Estimated by a model fitted to DFT

When Fd-3m Ge(111) on P42/mnm MgF2(110) is calculated with estimated r2SCAN+rVV10, the work of separation is 0.53 J/m².
We ran estimated r2SCAN+rVV10 on Cmcm CaAg(001) on I4/mmm Y2BiO2(101) and found that its work of separation is 1.4 J/m².
When Imma Zn2SnO4(001) [spinel (100)] on F-43m InAs(110) is calculated with estimated r2SCAN+rVV10, the work of separation is 1.03 J/m².
When the Ba₂CaWO₆ (110) (I4/m)/TiO₂ (112) (I4₁/amd) interface is calculated with estimated r2SCAN+rVV10, the work of separation is 1.1 J/m².
We ran estimated r2SCAN+rVV10 on the Nb₂C (100) (Pnma)/Ti₃B₄ (001) (Immm) interface and found that its work of separation is 3.99 J/m².
We ran estimated r2SCAN+rVV10 on Im-3m Nb(100) on P4132 Ta3Al2C(100) and found that its work of separation is 4.89 J/m².
We ran estimated r2SCAN+rVV10 on the MnBi (101̄0) (P6₃/mmc)/Sr (0001) (P6₃/mmc) interface and found that its work of separation is 1.44 J/m².
We ran estimated r2SCAN+rVV10 on the ThTe (111) (Pm3̄m)/CaSnO₃ (0001) (R3̄) interface (remark: this method failed a lab check: work of separation) and found that its work of separation is 1.96 J/m².
When the VH₂ (111) (Fm3̄m)/Ag (110) (Fm3̄m) interface is calculated with estimated r2SCAN+rVV10, the work of separation is 1.56 J/m².
When the B (101̄1) (R3̄m)/ScAlO₃ (110) (Pnma) interface is calculated with estimated r2SCAN+rVV10, the work of separation is 2.95 J/m².
When Pm-3m CoAl(100) on P42/mnm ZnF2(101) is calculated with estimated r2SCAN+rVV10 (remark: this method failed a lab check: work of separation), the work of separation is 2.16 J/m².
We ran estimated r2SCAN+rVV10 on the Rh (100) (Fm3̄m)/Mo₂B (101) (I4/mcm) interface and found that its work of separation is 5.76 J/m².
When the Ti₂O (0001) (P3̄m1)/Cr₂AlC (0001) (P6₃/mmc) interface is calculated with estimated r2SCAN+rVV10, the work of separation is 5.86 J/m².
We ran estimated r2SCAN+rVV10 on Ni₂Si (100) with an Ag (001) overlayer (remark: this method has passed no lab check, and failed one on pairs that react) and found that its work of separation is 2.34 J/m².
When Fm-3m Ni(110) on P63/mmc ScTe(10-13) is calculated with estimated r2SCAN+rVV10, the work of separation is 3.18 J/m².
We ran estimated r2SCAN+rVV10 on the TiRu (110) (Pm3̄m)/Cu₃VS₄ (110) (P4̄3m) interface (remark: this method failed a lab check: work of separation) and found that its work of separation is 2.21 J/m².
When the CoGa₃ (001) (P4₂/mnm)/Rh₂S₃ (100) (Pbcn) interface is calculated with estimated r2SCAN+rVV10 (remark: this method failed a lab check: work of separation), the work of separation is 2.25 J/m².
We ran estimated r2SCAN+rVV10 on Nb(110) on Si-ended CoSi(111) (FeSi structure) (remark: this method has passed no lab check, and failed one on pairs that react) and found that its work of separation is 4.45 J/m².
We ran estimated r2SCAN+rVV10 on Pm-3m NiAl(110) on Pnma Sr3GeO(100) (remark: this method failed a lab check: work of separation) and found that its work of separation is 1.32 J/m².
When the Ta (110) (Im3̄m)/ZnCr₂O₄ (100) (Fd3̄m) interface is calculated with estimated r2SCAN+rVV10 (remark: this method failed a lab check: work of separation), the work of separation is 3.63 J/m².
When Fm-3m LiBr(100) on P41212 SiO2(001) is calculated with estimated r2SCAN+rVV10, the work of separation is 1.07 J/m².
We ran estimated r2SCAN+rVV10 on Fm-3m ScB12(110) on Ama2 Sr2GeSe4(100) (remark: this method failed a lab check: work of separation) and found that its work of separation is 1.27 J/m².
When the HfB₂ (101̄1) (P6/mmm)/NdZn (111) (Pm3̄m) interface is calculated with estimated r2SCAN+rVV10, the work of separation is 2.75 J/m².
We ran estimated r2SCAN+rVV10 on Zr(0001) on NbC(110) (rock salt structure) (remark: this method has passed no lab check, and failed one on pairs that react) and found that its work of separation is 5.03 J/m².